Estimates for ideal, clean interfaces

Task: estimate the surrogate r2SCAN+rVV10 result for Fm-3m Ca(110) on I4/mmm Ca4Sb2O(001) (remark: this method failed a lab check: work of separation).
Answer: work of separation 0.64 J/m²

Q: What does surrogate r2SCAN+rVV10 give for orthorhombic TcP3(100) on orthorhombic Si2N2O(110)?
A: The work of separation is 1.53 J/m².

Q: What does surrogate r2SCAN+rVV10 give for orthorhombic WP2(010) on tetragonal Zr5Te4(110)?
A: The work of separation is 1.18 J/m².

Task: estimate the surrogate r2SCAN+rVV10 result for Pm-3m CsPbCl3(110) on P-4m2 AlGaAs2(112) [zincblende (110)].
Answer: work of separation 0.61 J/m²

Task: estimate the surrogate r2SCAN+rVV10 result for cubic PbTiO3(100) on orthorhombic perovskite BaTiO3(010).
Answer: work of separation 1.45 J/m²

Q: What does surrogate r2SCAN+rVV10 give for rhombohedral MoB2(10-14) on cubic Cs2GeF6(111) (remark: this method failed a lab check: work of separation)?
A: The work of separation is 0.53 J/m².

Task: estimate the surrogate r2SCAN+rVV10 result for cubic ZrC(100) on hexagonal SrPd5(10-10).
Answer: work of separation 3.06 J/m²

Task: estimate the surrogate r2SCAN+rVV10 result for Pm-3m NiAl(111) on Pm-3m ErMg(111).
Answer: work of separation 3.42 J/m²

Q: What does surrogate r2SCAN+rVV10 give for Pd(001)/NiGe(210) (remark: this method has passed no lab check, and failed one on pairs that react)?
A: The work of separation is 3.45 J/m².

Q: What does surrogate r2SCAN+rVV10 give for tetragonal Fe2B(001) on cubic ScN(100) (remark: this method failed a lab check: work of separation)?
A: The work of separation is 1.93 J/m².

Task: estimate the surrogate r2SCAN+rVV10 result for tetragonal NbPd3(101) on rhombohedral Ga2O3(01-12) (remark: this method failed a lab check: work of separation).
Answer: work of separation 3.26 J/m²

Q: What does surrogate r2SCAN+rVV10 give for orthorhombic BaPd(010) on rhombohedral Ba2NF(10-14) (remark: this method failed a lab check: work of separation)?
A: The work of separation is 0.45 J/m².

Task: estimate the surrogate r2SCAN+rVV10 result for P4/mmm PdHg(110) on Cmcm Y3Ge4(001).
Answer: work of separation 1.9 J/m²

Q: What does surrogate r2SCAN+rVV10 give for monoclinic CuAl(001) on tetragonal BaTiO3(100) (remark: this method failed a lab check: work of separation)?
A: The work of separation is 2.37 J/m².

Task: estimate the surrogate r2SCAN+rVV10 result for Pnnm FeAs2(101) on I4/mmm PbF4(001).
Answer: work of separation 2.17 J/m²

Task: estimate the surrogate r2SCAN+rVV10 result for cubic TiW(110) [bcc (110)] on cubic Laves phase YRh2(111).
Answer: work of separation 3.64 J/m²

Task: estimate the surrogate r2SCAN+rVV10 result for tetragonal BaWO4(112) on tetragonal SnO(001).
Answer: work of separation 0.36 J/m²

Q: What does surrogate r2SCAN+rVV10 give for orthorhombic CoGe2(201) on B2 LiTl(110)?
A: The work of separation is 1.46 J/m².

Q: What does surrogate r2SCAN+rVV10 give for tetragonal TaP(001) on anti-ThCr2Si2-type Gd2BiO2(103)?
A: The work of separation is 3.1 J/m².

Task: estimate the surrogate r2SCAN+rVV10 result for monoclinic TaS3(10-2) on antifluorite Rh2P(111).
Answer: work of separation 1.13 J/m²

Q: What does surrogate r2SCAN+rVV10 give for R-3m PdCoO2(0001) on Pnma CaSc2O4(001) (remark: this method failed a lab check: work of separation)?
A: The work of separation is 2.04 J/m².

Task: estimate the surrogate r2SCAN+rVV10 result for face-centered cubic Rh(100) on cubic GaP(110) (remark: this method failed a lab check: work of separation).
Answer: work of separation 3.7 J/m²

Q: What does surrogate r2SCAN+rVV10 give for Ag(001)/Nb2C(01−12) (remark: this method has passed no lab check, and failed one on pairs that react)?
A: The work of separation is 2.34 J/m².

Q: What does surrogate r2SCAN+rVV10 give for Fm-3m Xe(110) on I41/amd ZrSiO4(100)?
A: The work of separation is 0.2 J/m².

Q: What does surrogate r2SCAN+rVV10 give for orthorhombic Ag2SO4(111) on zircon-type HfSiO4(110)?
A: The work of separation is 0.88 J/m².

Q: What does surrogate r2SCAN+rVV10 give for tetragonal Ta2B(101) on CsCl-type VTc(100)?
A: The work of separation is 6.02 J/m².

Task: estimate the surrogate r2SCAN+rVV10 result for tetragonal Hf2Si(101) on tetragonal MgF2(100) (remark: this method failed a lab check: work of separation).
Answer: work of separation 0.72 J/m²

Q: What does surrogate r2SCAN+rVV10 give for orthorhombic AuSn4(001) on tetragonal TiAl(001)?
A: The work of separation is 3.27 J/m².

Task: estimate the surrogate r2SCAN+rVV10 result for rhombohedral Ni3Se2(11-20) on SiO2(100) [P4_12_12] (remark: this method failed a lab check: work of separation).
Answer: work of separation 2.2 J/m²

Task: estimate the surrogate r2SCAN+rVV10 result for Ca(001)/BaWO4(101) (remark: this method failed a lab check: a work of adhesion's change between two substrates).
Answer: work of separation 0.8 J/m²

Q: What does surrogate r2SCAN+rVV10 give for C49 HfGe2(010) on NaCl-type InTe(110)?
A: The work of separation is 1.33 J/m².

Q: What does surrogate r2SCAN+rVV10 give for I4/mmm MoSi2(101) on Fm-3m VN(100)?
A: The work of separation is 1.79 J/m².